Calculated results with some random noise added

Within approximate hybrid DFT (HSE06), a pair made of F at the O position and Mg at the Sc position in bixbyite O3Sc2 (remark: a level of F_O–Mg_Sc(-2) may be missing) is found to have an association energy (positive if bound) for F_O (q = -1) + Mg_Sc (q = -1) ⇌ (F_O-Mg_Sc) (q = -2) of -0.11 eV.
Within approximate hybrid DFT (HSE06), a pair made of Si at the In position and Zn at the Ga position in CuAu-I ordered As2GaIn [P-4m2] (alloy in an ordered configuration) is found to have an association energy (positive if bound) for neutral pair from neutral constituents of 0.65 eV.